Surrogate-model predictions for known or invented materials.

According to ML-r2SCAN+rVV10, melt-quenched amorphous Ta–W–Ge–O (15.4 at.% Ta, 8.4 at.% W, 4.2 at.% Ge and 72 at.% O) (remark: a learned potential made the glass) has a Young's modulus of elasticity of 62 GPa.

According to ML-HSE06, BaAuTeF (P4/nmm, no. 129) has an electronic part of the relative permittivity (ε_el) of 6.44.

According to ML-r2SCAN, an isolated Au solute atom in fcc Pd has an enthalpy of dissolution of the solute from its elemental form of -0.13 eV.

According to ML-r2SCAN+U, Na3Cr(PO4)2 (C2/m, no. 12) (remark: without LO-TO splitting) has a maximum zone-center phonon frequency (no LO-TO splitting) of 1177 cm^-1.

According to ML-r2SCAN, amorphous Hf46Y35Zr19 oxide (remark: a learned potential made the glass) has a static k value of 20.3.

According to ML-r2SCAN, YAu on Si(111), with segregated Ga has an interfacial energy of 0.17 J m-2.

At the ML-r2SCAN with HSE06 band edges level, Lu on the W site in KLu3MgTiW2O14 (C2/c, no. 15) (remark: further charges may be stable) shows a charge-state transition level (0/−) referenced to the VBM of 1.37 eV.

At the ML-r2SCAN+rVV10 level, Na9CaGeP5 (P4/mbm, no. 127) shows a bulk elastic modulus of 35.4 GPa.

At the ML-r2SCAN level, largely disordered AgRe on amorphous Al2O3 with 7 O/nm² between them (remark: a learned potential made the glass) shows a rigid work of separation of 2.02 J m-2.

At the ML-r2SCAN with HSE06's shift level, melt-quenched amorphous Si–Al–Y–O–N (31.7 at.% Si, 4.4 at.% Al, 3.6 at.% Y, 30.2 at.% O and 30.2 at.% N) (remark: a learned potential made the glass; this method failed a lab check) shows an estimated optical gap E_opt from Tauc extrapolation of 4.86 eV.

At the ML-r2SCAN level, Mg31NiO32 (C2/c, no. 15) (remark: without LO-TO splitting) shows a maximum zone-center phonon frequency (no LO-TO splitting) of 626 cm^-1.

At the ML-r2SCAN level, the (331) surface of CaPt2Bi (Fm-3m, no. 225) shows a work function Φ of 3.50 eV.

According to ML-r2SCAN+rVV10, the (001) surface of Cs5RbGa2Sb2As2 (C2, no. 5) has an IP of 2.08 eV.

According to ML-r2SCAN, RhPO4 (F-43m, no. 216) has an ε_elec from r2SCAN of 3.40.

At the ML-r2SCAN+rVV10 level, melt-quenched amorphous Al–Y–Zr–Si–O (12.6 at.% Al, 10.4 at.% Y, 7.8 at.% Zr, 6.3 at.% Si and 62.8 at.% O) (remark: a learned potential made the glass) shows a Young's modulus of elasticity of 118 GPa.

At the ML-r2SCAN+rVV10 with HSE06 band edges level, tetragonal Hf3Ge2(110)/cubic InAs(110) (remark: this method failed a lab check) shows a barrier height Φ_Bn of -0.35 eV.

At the ML-r2SCAN+rVV10 with HSE06 band edges level, cubic GaAs(110)/cubic K2Te(110) shows an E_v(GaAs) - E_v(K2Te) of 1.22 eV.

According to ML-r2SCAN, LiBiGe3Te5 (Cm) has an estimated band gap of 0.83 eV.

At the ML-r2SCAN level, YPt9Zn2 (P4/mmm) shows a bulk elastic modulus of 217 GPa.

At the ML-r2SCAN+rVV10 level, the (101) surface of HgScS (P21/m) shows an E_surf of 0.67 J m-2.

According to ML-r2SCAN+rVV10, Mg2TeSe (I-42d) (temperature: 300) has an average LTC at 300 K excluding isotope scattering, from r2SCAN Boltzmann transport calculations of 10.8 W m⁻¹ K⁻¹.

At the ML-r2SCAN level, a crystalline MoZrC2 gate on a-ZrO2 (remark: a learned potential made the glass) shows a rigid work of separation of 1.95 J m-2.

At the ML-r2SCAN level, Sm2Zn2NiPd (P-3m1, no. 164) shows an intrinsic resistivity at 300 K of 41.7 μΩ cm.

At the ML-r2SCAN+rVV10 level, melt-quenched amorphous W–O–N (29.2 at.% W, 36.8 at.% O and 34 at.% N) (remark: a learned potential made the glass) shows a density ρ of 8.15 g/cc.

At the ML-r2SCAN+rVV10 level, single-layer GaTe/ZrSiTe shows an unrelaxed W_sep of 0.24 J m-2.

According to ML-r2SCAN, VCrC (P3m1, no. 156) has a plasma frequency ω_p of 3.64 eV.

At the ML-r2SCAN+U level, Ca2Mn3O8 (C2/m, no. 12) (remark: without LO-TO splitting) shows a maximum zone-center phonon frequency (no LO-TO splitting) of 685 cm^-1.

According to ML-r2SCAN+rVV10, an orthorhombic Zr3AlN(001)/tetragonal TlInSe2(110) junction (remark: this method failed a lab check) has a work of separation per unit area of 1.57 J m-2.

At the ML-r2SCAN with HSE06 band edges level, PdAs2 on AlN(0001) (remark: this method failed a lab check) shows a barrier height Φ_Bn of 2.19 eV.

At the ML-r2SCAN with HSE06 band edges level, CoSi/c-BN(001) (remark: this method failed a lab check) shows a barrier height Φ_Bn of 3.07 eV.

According to ML-r2SCAN+D3, amorphous Ge17Sb10Se73 (remark: a learned potential made the glass) has a formation energy of -0.12 eV/atom.

According to ML-r2SCANh, CeY2ZrPaVO12 (Pma2) has a formation enthalpy of -3.63 eV/atom.